Estimates for ideal, clean interfaces

With ML-estimated r2SCAN+rVV10, we obtain for cubic CsBr(110)/cubic C(100) a work of separation of 0.6 J/m². With ML-estimated r2SCAN+rVV10, we obtain for rock-salt LaBi(100)/tetragonal Mo$_5$Si$_3$(110) a work of separation of 1.8 J/m². Calculations on tetragonal HfH$_2$(112)/C15 YNi$_2$(100) with ML-estimated r2SCAN+rVV10 yield a work of separation of 2.8 J/m². Calculations on C2/m NbAs2(20-1) on I4/m Ti4O5(001) with ML-estimated r2SCAN+rVV10 yield a work of separation of 2.2 J/m². With ML-estimated r2SCAN+rVV10, we obtain for monoclinic Ba$_2$Bi$_2$O$_5$(10$\bar{1}$)/β-PbF$_2$(111) a work of separation of 0.5 J/m². Calculations on tetragonal W$_5$Si$_3$(101)/trigonal GeO$_2$(10$\bar{1}$0) with ML-estimated r2SCAN+rVV10 (remark: this method failed a lab check: work of separation) yield a work of separation of 3.1 J/m². Calculations on P31c Ge3N4(10-10) on F-43m BAs(110) with ML-estimated r2SCAN+rVV10 yield a work of separation of 1.6 J/m². With ML-estimated r2SCAN+rVV10, we obtain for hexagonal Ti$_3$Se$_4$(10$\bar{1}$0)/orthorhombic LaRh(010) a work of separation of 1.2 J/m². Calculations on Pbcn Rh2O3(100) on Fm-3m CeO2(110) with ML-estimated r2SCAN+rVV10 yield a work of separation of 1.8 J/m². Calculations on zinc-blende ZnTe(100)/cubic CsF(100) with ML-estimated r2SCAN+rVV10 yield a work of separation of 0.5 J/m². Calculations on Sr(111) on CaMoO4(001) (scheelite structure) with ML-estimated r2SCAN+rVV10 (remark: this method failed a lab check: a work of adhesion's change between two substrates) yield a work of separation of 1.1 J/m². With ML-estimated r2SCAN+rVV10, we obtain for hexagonal Ti$_2$AlC(0001)/hexagonal Tm(10$\bar{1}$1) a work of separation of 3.1 J/m². Calculations on Pm-3n Nb3Au(110) on Pm-3m Fe4N(100) with ML-estimated r2SCAN+rVV10 yield a work of separation of 4.7 J/m². Calculations on InSe(0001) (P6$_3$/mmc)/trigonal SrMg$_2$N$_2$(10$\bar{1}$1) with ML-estimated r2SCAN+rVV10 yield a work of separation of 0.4 J/m². With ML-estimated r2SCAN+rVV10, we obtain for B2 PrMg(110)/L-Mg$_2$NF(101) (remark: this method failed a lab check: work of separation) a work of separation of 1.2 J/m². Calculations on Pm-3m NiAl(111) on Fm-3m Co(100) with ML-estimated r2SCAN+rVV10 yield a work of separation of 3.8 J/m². With ML-estimated r2SCAN+rVV10, we obtain for hexagonal Ru$_7$B$_3$(0001)/fcc Co(111) a work of separation of 4.7 J/m². With ML-estimated r2SCAN+rVV10, we obtain for Pnma PdSi(101) on P63/mmc Co(10-10) a work of separation of 3.4 J/m². Calculations on Cu$_3$Au(111)/scheelite-type CaMoO$_4$(001) with ML-estimated r2SCAN+rVV10 (remark: this method failed a lab check: a work of adhesion's change between two substrates) yield a work of separation of 0.5 J/m². Calculations on orthorhombic LaScO$_3$(100)/tetragonal AlGaAs$_2$(100) [zincblende (110)] with ML-estimated r2SCAN+rVV10 yield a work of separation of 1.9 J/m². With ML-estimated r2SCAN+rVV10, we obtain for tetragonal NbP(103)/L12 ScRh$_3$(110) a work of separation of 4.1 J/m². Calculations on cubic Ca(111)/tetragonal YPO$_4$(100) with ML-estimated r2SCAN+rVV10 (remark: this method failed a lab check: work of separation) yield a work of separation of 1.1 J/m². With ML-estimated r2SCAN+rVV10, we obtain for perovskite Ti$_3$AlC(110)/cubic PbSe(110) (remark: this method failed a lab check: work of separation) a work of separation of 2.9 J/m². Calculations on Pbcn FeAl3Si2(001) on Im-3m Nb(110) with ML-estimated r2SCAN+rVV10 yield a work of separation of 4 J/m².